# Predictions of a model fitted to DFT (not simulated directly)

With ML-r²SCAN+rVV10 and r²SCAN, we obtain for Sr4SbAsO [I4mm, No. 107] a largest squared thickness coupling factor of 5.11 %.
With ML-r2SCAN meta-GGA, we obtain for CeIr2B2 [Fddd, No. 70] a largest intraband plasma frequency of 3.48 eV.
With ML-r²SCAN+rVV10, we obtain for AgAlP2Se6 [P-31c] a first-order pressure coefficient of the electronic gap of -2 meV/GPa.
Calculations on Cu[B(OH)4]Cl [P4/n] with ML-r2SCAN meta-GGA yield an energy separation to the next conduction band of the same spin of 0.01 eV.
Calculations on ZrCo4Zn8 [I4/mmm] with ML-r2SCAN meta-GGA yield a free-carrier plasma energy without interband screening of 3.60 eV.
With ML-r²SCAN+U, we obtain for Ca4TiO5 [I422, No. 97] (at 300 K) a thermal diffusivity due to phonons of 4.3 mm²/s.
With ML-r2SCAN meta-GGA, we obtain for YPd2Au [Pmma, No. 51] a ρ0λ along the best axis of 18.8 ×10⁻¹⁶ Ω m².
With ML-r²SCAN+rVV10, we obtain for Im-3m V(110) on Pnma BaCu2S2(001) an interface dipole Δ of 0.23 eV.
With ML-r2SCAN meta-GGA, we obtain for Sc4GaTeSe2 [Pm-3, No. 200] an atomic volume of 22.1 A^3/atom.
Calculations on AgGaSi2Sb4 [I-42m] with ML-r²SCAN+rVV10 yield a net magnetization of 0.000 μB per atom.
Calculations on La6ZnNi4Ge8Pt3 [P-4m2] with ML-r2SCAN meta-GGA yield an electronic DOS at the Fermi energy of 0.549 per eV per atom.
Calculations on Rh3AgZn2 [C2/m, No. 12] with ML-r2SCAN meta-GGA yield a density of states at the Fermi energy of 0.73 per eV per atom.